Pt2FeZr6 (space group Amm2, no. 38); ML-DFT-r2SCAN; Pugh's ratio B/G: 3.95
Mo6Cr5Sc (space group Immm, no. 71); ML-DFT-r2SCAN; Pugh's ratio B/G: 2.02
C12H9I2As3Pb (space group Cc, no. 9); ML-r2SCAN+rVV10; Pugh's ratio B/G: 2.44
Ga8B8Sb3As13 (space group P-3); ML-r2SCAN+rVV10; Pugh's ratio B/G: 1.35
AlSc5 (space group Cmcm, no. 63); ML-DFT-r2SCAN; Pugh's ratio B/G: 1.59
yttrium monoselenide (YSe) (space group I-43m, no. 217); ML-r2SCAN+rVV10; Pugh's ratio B/G: 2.51
CuNb4Ba (space group Cmmm); ML-DFT-r2SCAN; Pugh's ratio B/G: 2.58
Au8AgGa2InMg (space group C2, no. 5); ML-DFT-r2SCAN; Pugh's ratio B/G: 5.40
Ca2Os4SnGe3 (space group P-4m2); ML-DFT-r2SCAN; Pugh's ratio B/G: 3.47
tricopper silicide (Cu3Si) (space group Cmcm, no. 63); ML-DFT-r2SCAN; Pugh's ratio B/G: 2.65
La3Ge7 (space group R-3m, no. 166); ML-DFT-r2SCAN; Pugh's ratio B/G: 2.07
Y5Li2S (space group I4/mcm); ML-DFT-r2SCAN; Pugh's ratio B/G: 1.98
Ba2TeS5 (space group Cm); ML-r2SCAN+rVV10; Pugh's ratio B/G: 1.80
VZr3Te8 (space group C2/m, no. 12); ML-r2SCAN+rVV10; Pugh's ratio B/G: 1.81
Ni4LaSi4 (space group I4/m, no. 87); ML-DFT-r2SCAN; Pugh's ratio B/G: 2.35
RuSrSi (space group P4/nmm, no. 129); ML-DFT-r2SCAN; Pugh's ratio B/G: 1.35
In4CuRhHf2 (space group Amm2, no. 38); ML-DFT-r2SCAN; Pugh's ratio B/G: 2.60
In4ZnRh5 (space group P4/mmm, no. 123); ML-DFT-r2SCAN; Pugh's ratio B/G: 2.33
Co3AuBa (space group I4mm, no. 107); ML-DFT-r2SCAN; Pugh's ratio B/G: 2.77
PtRhLaSi2 (space group I-4m2, no. 119); ML-DFT-r2SCAN; Pugh's ratio B/G: 2.34
MgPtAl2 (space group Cmcm); ML-DFT-r2SCAN; Pugh's ratio B/G: 2.27
H2ZnVF7 (space group Imma, no. 74); ML-r2SCAN+U; Pugh's ratio B/G: 1.95
Rh2MoCo14Zn5Zr6 (space group R-3m, no. 166); ML-DFT-r2SCAN; Pugh's ratio B/G: 2.24
PdZn2CoLa6 (space group R3, no. 146); ML-DFT-r2SCAN; Pugh's ratio B/G: 3.40
InCr3O2 (space group Pmmn, no. 59); ML-DFT-r2SCAN; Pugh's ratio B/G: 1.96
LaYPTe (space group R3m, no. 160); ML-DFT-r2SCAN; Pugh's ratio B/G: 1.66
MnHgGe2O6 (space group C2/c, no. 15); ML-r2SCAN+U; Pugh's ratio B/G: 2.29
La2MgSc2Pd3 (space group Imm2); ML-DFT-r2SCAN; Pugh's ratio B/G: 3.44
Mg3Li2Ca2 (space group C2/m, no. 12); ML-DFT-r2SCAN; Pugh's ratio B/G: 1.88
LiLa3In9Si3 (space group Pna21); ML-DFT-r2SCAN; Pugh's ratio B/G: 1.80
C10H9W2N3O8 (space group P21, no. 4); ML-r2SCAN+rVV10; Pugh's ratio B/G: 2.05
In2Ca3As4 (space group Pnnm, no. 58); ML-r2SCAN+rVV10; Pugh's ratio B/G: 1.58